Estimates, from a fitted model

ML-estimated average volume per atom [Å³]:
Cl6HfSe2Sr3: 27.1
Sr3Ag0.2Cu1.8Fe2O5Se2: 15.41
BO17Sm7V2: 13.50
H16K2S8Se3Si: 17.42
Ca6Fe3H24N6Se4: 11.20
Sr8Re2W3O24 (R-3m): 13.24
H2Na4O13V4: 12.86
DyFH2O2: 9.73
samarium oxyfluoride: 14.15
Ca2F9O2: 14.44
SrC10: 10.65
Al3Nb5Zr4: 19.14
AlAs3LiO14Y3: 12.33
Nd0.1Mo0.9Cl3: 24.5
Dy0.3Y0.7MnO3: 11.85
AgFK2O4: 16.00
ClCuH7N2O5Se: 10.35
LiNaO: 11.00
CaCo3O26P8Ti: 12.20
PbMo0.6Te0.4O4: 14.77
As2Br2CeO8 (Imma, #74): 17.38
InMn3O12RbTe2: 13.19
SbC5O5 (P212121): 16.11
BaF2O4V2: 13.24
CuH8O4P4Zn: 11.80
Ag3ORb5: 40.1
AsK2NaO4: 16.06
As3Yb (Pm-3m, #221): 20.8
BaK4P3: 31.5
AlNRh3: 12.12
Cr5Dy3Li2O19Si3: 10.43
BaO4Rh2: 13.72